Source of all values: a machine-learned model estimating the named method's output, not calculations or measurements. Some random noise has been added.

Within ML-predicted r2SCAN meta-GGA, the relaxed work of adhesion for the Sn (100)/MoB (110) (α-MoB structure) boundary decorated with Cl at 5.4 atoms per nm² (remark: not checked against measurements) comes to 0.5 J m⁻².
Within ML-predicted HSE06 hybrid DFT, the association energy for neutral defects (> 0 is attractive) for a W–S defect pair (W_{Si}–S_{i}) in zinc-blende GeSi (ordered alloy structure) comes to 1.6 eV.
For Pt on Cu's site next to interstitial H in Cu2O (Pn-3m), the E$_{bind}$ (positive means attraction) for neutral pair from neutral constituents expected from ML-predicted HSE06 hybrid DFT is 1.6 eV.
With the ML-predicted HSE06 hybrid DFT functional, the binding energy for neutral defects (isolated defects minus complex) for V<sub>Si</sub>–Ag<sub>Si</sub> in Si (silicon) works out to 2.5 eV.
Entry for a vacancy of C next to Zr on C's site in C (Fd-3m): ML-predicted HSE06 hybrid DFT association energy (neutral pair from neutral constituents, energy released on pairing) = about 8.4 eV.
For reference, the ML-predicted HSE06 hybrid DFT complex binding energy (positive = bound) for neutral pair from neutral constituents for a H–Re defect pair (Hᵢ–Re_Ge) in zinc-blende Si₀.₅Ge₀.₅ (alloy in an ordered configuration) is 2.3 eV.
The entry for a layer of Bi (0001) on a substrate of LaScO3 (010) (orthorhombic perovskite structure) with an amount of Cl equivalent to 1.43 ML sandwiched between them (remark: not checked against measurements) records the ML-predicted r2SCAN meta-GGA relaxed separation work as 1.2 J m⁻².
The predicted binding energy (neutral defects, > 0 is attractive) for the Cl–C complex (Cl_O–C_O) in rutile titania, using ML-predicted HSE06 hybrid DFT, is about 1.5 eV.
The interface segregation energy (referenced to the dopant inside the semiconductor, negative if the best interface site attracts it) for the Cu interstitial at the interface of Si (110) with an overlayer of Yb (remark: an idealized interface), according to ML-predicted r2SCAN meta-GGA, is -2.03 eV.
Note on the As_Si-La_Si associate in zinc-blende Si0.5Ge0.5 (ordered alloy): binding energy for neutral defects (> 0 is attractive) with ML-predicted HSE06 hybrid DFT is 1.8 eV.
The predicted relaxed separation energy per unit area for the Ti (0001)/Bi2O3 (-101) (bismite structure) boundary decorated with Cl at 2.5 atoms per nm² (remark: not checked against measurements), using ML-predicted r2SCAN meta-GGA, is 4.1 J m⁻².
Based on ML-predicted HSE06 hybrid DFT, the binding energy (neutral pair from neutral constituents, isolated defects minus complex) for interstitial Fe next to interstitial Sc in HfO2 (Pca21) is estimated at 0.28 eV.
Using ML-predicted r2SCAN meta-GGA, we find that the solute segregation energy (energy with the dopant at its preferred interface site less that with it in the semiconductor) for the Al interstitial located at the SiGe (110)/PtSi (MnP type) boundary (remark: an idealized interface) is -2.9 eV.
Note that the ML-predicted HSE06 hybrid DFT binding energy (energy released on pairing) for neutral defects for a S–Nb defect pair (S_i–Nb_i) in 2H-WSe2 is 2.3 eV.
Method: ML-predicted r2SCAN meta-GGA; property: segregation energy per dopant atom; structure: one Li atom in an interstitial position at the interface between Er3Si5 and Ge (110) (remark: an idealized interface); value: -1.44 eV.
With ML-predicted r2SCAN meta-GGA, the work of separation (relaxed separated slabs minus the joined interface, per unit area, with the impurity on its preferred side) for TiN (001) on Ti-terminated Ti2AlC (0001) (211 MAX structure) with B at 10.3 atoms per nm² between them (remark: not checked against measurements) is 2.11 J m⁻².
The ML-predicted r2SCAN meta-GGA result for the relaxed film-substrate work of separation of Pd (001) on SnO2 (110) (rutile structure) with 3.5e14 B atoms per square centimetre trapped beneath the film (remark: not checked against measurements) is 1.3 J m⁻².
If ML-predicted r2SCAN meta-GGA is used for In on the Si sublattice at the interface between Ti3Cu4 and Si (110) (remark: an idealized interface), the resulting segregation energy per atom (most stable interface position minus a position inside the semiconductor) is about -1.7 eV.
